{"compound": "tetragonal intermetallic Pd4ZnAu4", "space_group": "No. 139", "method": "ML-DFT-r2SCAN", "reflectance (λ = 633 nm) [%]": 62}